A machine-learned model estimated all of the following values to approximate the stated functional; they are not calculations or measurements. Some random noise has been added.

The ML-HSE06 result for the trapping energy (energy released when the neutral cluster binds one more neutral interstitial) of the defect in Si (Fd-3m) made by adding an interstitial Co atom to a complex of one vacancy and one Sn on adjoining lattice sites is 2.97 eV.
In ML-HSE06, the binding energy associated with C at an interstitial site and a single Ca atom replacing Si in adjacent positions in the Si (Fd-3m) lattice (remark: all defects neutral) is about 2.5 eV.
Estimated stepwise interstitial binding energy for the vacancy-dopant cluster Sn4V in germanium with an interstitial Mn atom attached (remark: all defects neutral) (ML-HSE06): 1.4 eV.
We consider SiGe (F-43m) containing a vacancy on the Si sublattice and Li occupying one Ge site as nearest neighbours, for which the ML-HSE06 pair binding energy (energy of the isolated neutral defects minus that of the neutral pair) is about 2.1 eV.
ML-HSE06 full dissociation energy (cost of separating the cluster into a vacancy and individual dopants, all neutral) for a vacancy with three Se and one Sn on neighbouring lattice sites in Si: 8.11 eV.
Q: What is the ML-HSE06 cluster binding energy (isolated neutral vacancy and dopants minus the neutral cluster) for a complex of one vacancy and one Te and two C on adjoining lattice sites in silicon? A: 3.96 eV.
The short answer is that the ML-HSE06 pair binding strength (energy by which the neutral pair lies below its separate neutral constituents) for SiGe (F-43m) containing the Ni-on-Si substitution and one B atom in place of a host Si atom as nearest neighbours is about 0.3 eV.
[ML-HSE06] The cumulative binding energy for a vacancy with one In and one Mg on neighbouring lattice sites in germanium (remark: all defects neutral) is 2.7 eV.
With ML-HSE06, the incremental interstitial binding energy for an extra Mo atom between lattice sites added to a complex of one vacancy and two Sn on adjoining lattice sites in silicon (remark: all defects neutral) is 2.39 eV.
